formula & symmetry & functional & remark & result \\
\hline
HfMg/a-Al$_{2}$O$_{3}$ interface & - & ML-r2SCAN meta-GGA & a learned potential made the glass & rigid work of separation 2.0 J m⁻² \\
Mg$_{16}$Te$_{4}$Se$_{7}$SO$_{4}$ & I$\bar{4}$m2 & ML-r²SCAN and r²SCAN+rVV10 & - & electronic part of the relative permittivity (ε$_{el}$) 4.7 \\